Machine-learning estimates, not calculations

{"compound": "alpha-quartz SiO2", "space_group": "P3221", "system": "nearest-neighbor pair of a Sn atom occupying a Si site and Sn substituting for Si", "method": "ML-HSE06", "complex binding energy, Sn_Si(-1) + Sn_Si(-1) → Sn_Si–Sn_Si(-2) [eV]": -0.32}
{"compound": "rutile TiO2", "system": "1NN complex of the Y-on-Ti substitution with the K interstitial", "method": "ML-estimated HSE06", "binding energy (positive if they attract) (Y_Ti(0) + K_i(+1) → Y_Ti–K_i(+1)) [eV]": 0.03}
{"compound": "zinc-blende GaAs", "system": "1NN complex of substitutional Cu on the Ga site with the Be interstitial", "method": "ML-estimated HSE06", "complex binding energy with E_F at the valence band's top [eV]": 1.22}
{"compound": "beta-Ga2O3", "space_group": "C2/m", "system": "1NN complex of one F atom in an interstitial position with an extra Fe atom between lattice sites", "method": "estimated HSE06", "binding energy (positive if they attract) (Fermi level at the conduction band's bottom) [eV]": 0.37}
{"compound": "germanium", "system": "Te_Ge substitution beside Cl substituting for Ge", "method": "ML-estimated HSE06", "energy released by the reaction Cl_Ge(-1) + Te_Ge(+2) + e⁻ → Cl_Ge–Te_Ge(0) [eV]": 1.97}
{"compound": "fluorite calcium difluoride", "system": "pair made of an interstitial vanadium atom and an Y-on-Ca substitution", "method": "estimated HSE", "binding energy (positive if they attract) (Y_Ca(-1) + vanadium_i(-1) → Y_Ca–vanadium_i(-2)) [eV]": 0.32}
{"compound": "m-HfO2", "system": "nearest-neighbour pair of the Hf monovacancy and In occupying one Hf site", "method": "ML-predicted HSE06", "binding energy of the complex formed via In_Hf(-1) + v_Hf(0) → In_Hf–v_Hf(-1) [eV]": 0.23}
{"compound": "C", "space_group": "Fd-3m", "system": "O on C's site next to interstitial Fe", "method": "ML-HSE06", "binding energy (positive if they attract) (O_C(+1) + Fe_i(+1) → O_C–Fe_i(+2)) [eV]": 1.37}
{"compound": "3C-SiC", "system": "antimony on the silicon site beside oxygen replacing a carbon atom", "method": "ML-predicted HSE06", "binding energy for E_F pinned at mid-gap [eV]": -0.27}
{"compound": "cubic BN", "system": "Ta-on-B substitution in the first coordination shell of substitutional Zn on the B site", "method": "surrogate HSE06", "energy lowering upon pairing, Ta_B(0) + Zn_B(-1) → Ta_B–Zn_B(-1) [eV]": 0.47}
{"compound": "β-Si3N4", "system": "substitutional Zr on the Si site in the first coordination shell of the H interstitial", "method": "estimated HSE06", "fixed-charge binding energy (q = -3) [eV]": -0.15}
{"compound": "rutile SnO2", "system": "interstitial F next to interstitial Mn", "method": "surrogate HSE06", "binding energy (positive if they attract) (F_i(-1) + Mn_i(+3) → F_i–Mn_i(+2)) [eV]": 1.56}
{"compound": "MgO", "space_group": "Fm-3m", "system": "complex of Sr substituting for Mg and a V_Mg vacancy", "method": "surrogate HSE06", "association energy for Sr_Mg(+1) + v_Mg(+1) → Sr_Mg–v_Mg(+2) [eV]": 1.23}
{"compound": "wurtzite BeO", "space_group": "P63mc", "system": "substitutional F on the O sublattice next to a Re_Be substitution", "method": "estimated HSE06", "binding energy for F_O(-1) + Re_Be(-2) → F_O–Re_Be(-3) [eV]": 2.4}
{"compound": "InGaZnO4", "space_group": "P2/m", "system": "Sn on In's site next to Sr on Zn's site, an ordered alloy", "method": "ML-HSE06", "equilibrium binding energy at mid-gap [eV]": 0.04}
{"compound": "zinc-blende BAs", "system": "nearest-neighbor pair of a H_i interstitial and sodium on the boron site", "method": "ML-estimated HSE06", "binding energy with the Fermi level at mid-gap [eV]": 1.71}
{"compound": "ZnTe", "space_group": "F-43m", "system": "scandium replacing a zinc atom paired with a hydrogen atom at an interstitial site", "method": "ML-predicted HSE06", "fixed-charge binding energy (q = 0) [eV]": 0.77}
{"compound": "α-Al2O3", "system": "C on Al's site next to Li on Al's site", "method": "ML-HSE06", "complex binding energy, C_Al(+2) + Li_Al(+1) → C_Al–Li_Al(+3) [eV]": 0.92}
{"compound": "rutile GeO2", "system": "nearest-neighbor pair of a Li interstitial and an extra, interstitial Li atom", "method": "surrogate HSE06", "charge-neutral pair binding energy [eV]": -0.09}
{"compound": "c-In2O3", "system": "complex of an Al atom occupying an In site and an extra, interstitial C atom", "method": "ML-HSE06", "binding energy of the complex formed via Al_In(0) + C_i(+4) → Al_In–C_i(+4) [eV]": 1.12}
{"compound": "zinc-blende CdTe", "space_group": "F-43m", "system": "Al_Cd-Al_Cd pair", "method": "surrogate HSE06", "association energy for Al_Cd(+1) + Al_Cd(+1) → Al_Cd–Al_Cd(+2) [eV]": -0.26}
{"compound": "wurtzite AlN", "space_group": "P63mc", "system": "first-neighbour pair formed by an empty N lattice site and the As_N substitutional defect", "method": "estimated HSE06", "neutral-state association energy [eV]": 0.94}
{"compound": "Hf0.5Zr0.5O2 in hafnia's polar orthorhombic form, with Hf and Zr in alternate (001) planes", "system": "silver substituting for zirconium paired with a nitrogen atom occupying an oxygen site", "method": "ML-HSE06", "binding energy for Ag_Zr(-3) + N_O(+1) → Ag_Zr–N_O(-2) [eV]": 1.22}
{"compound": "sinoite (Si2N2O)", "system": "N on O's site next to S on O's site", "method": "surrogate HSE06", "binding energy (positive if they attract) (N_O(-1) + S_O(0) → N_O–S_O(-1)) [eV]": 0.03}